All values below are estimates from a machine-learned model of what the named method would give, not calculations or measurements. Some random noise has been added.

This section concerns B on a host lattice site at the plane of contact between amorphous La₂O₃ and Si(001) (remark: an idealized interface; a learned potential made the glass), whose interface segregation energy (lowest-energy interface site minus semiconductor bulk site) in ML-DFT (r2SCAN) is about -0.61 eV.
Evaluating the best-site segregation energy for an extra O atom between lattice sites in the interfacial region of PdSi/Si(110) (remark: an idealized interface) with ML-DFT (r2SCAN) gives about -0.69 eV.
Going by ML-DFT (r2SCAN), the minimum segregation energy (interface minus semiconductor interior, at the most favourable site) for B at a site normally held by Si at the buried interface of Zn-covered SiGe(110) (remark: an idealized interface) should be -0.6 eV.
For reference, the ML-DFT (r2SCAN) segregation energy (negative when the best interface site is more stable than a site inside the semiconductor) for one Zn atom in an interstitial position at the interface of NbGe₂ on Si(111) (remark: an idealized interface) is -1.8 eV.
Turning to the B_Si substitutional defect at the interface that Si(110) forms with Rh₂Sb (remark: an idealized interface), the ML-DFT (r2SCAN) interfacial segregation energy amounts to -0.2 eV.
Checked the ML-DFT (r2SCAN) best-site segregation energy for interstitial Ru at an interface site in the Ir/Si(111) stack (remark: an idealized interface) and got about -1.5 eV.
Applied to Bi at a site normally held by Si at the interface that SiGe(110) forms with Cu (remark: an idealized interface), ML-DFT (r2SCAN) gives the interfacial segregation energy (energy at the preferred interface site, taking the semiconductor interior as zero) as about -1.2 eV.
The ML-DFT (r2SCAN) number for the interface segregation energy (lowest-energy interface site minus semiconductor bulk site) of an interface between amorphous Ta₀.₇La₀.₃O₂.₂ and Si(001) containing Mo at an interstitial site (remark: an idealized interface; a learned potential made the glass) is 0.7 eV.
The interface segregation energy (referenced to the dopant inside the semiconductor, negative if the best interface site attracts it) obtained with ML-DFT (r2SCAN) for a substitutional Se atom at the junction of PtSn₂ and Si(001) (remark: an idealized interface) is -1.8 eV.
The ML-DFT (r2SCAN) number for the interfacial segregation energy of the La₃In (relaxed from COD 1538828)/SiGe(110) heterointerface hosting Ga substituting for Si (remark: an idealized interface) is -0.3 eV.
Applied to N occupying one Ge site at the junction of Er₃Si₅ and Ge(110) (remark: an idealized interface), ML-DFT (r2SCAN) gives the energy of segregation (dopant at the optimal interface site minus dopant in the semiconductor) as -2.6 eV.
For the RhSi/SiGe(110) interface with Be substituting for Si (remark: an idealized interface), we find the ML-DFT (r2SCAN) interfacial segregation energy to be -1.2 eV.
For one S atom in place of a host Si atom in the interfacial region of Nb₃Ge/Si(111) (remark: an idealized interface), the ML-DFT (r2SCAN) bulk-to-interface segregation energy is about -2.0 eV.
The ML-DFT (r2SCAN) value of the interface segregation energy (referenced to the dopant inside the semiconductor, negative if the best interface site attracts it) for a single Au interstitial at the boundary between SiGe(110) and a film of LaGe (relaxed from COD 7222537) (remark: an idealized interface) is -2.9 eV.
Note that the ML-DFT (r2SCAN) minimum segregation energy (interface minus semiconductor interior, at the most favourable site) for an interstitial Ru atom in the interfacial region of EuSi₂/Si(001) (remark: an idealized interface) is -3.35 eV.
We report the ML-DFT (r2SCAN) solute segregation energy (energy with the dopant at its preferred interface site less that with it in the semiconductor) for Ga occupying one Si site at the plane of contact between MnSi and SiGe(001) (remark: an idealized interface) as -0.6 eV.
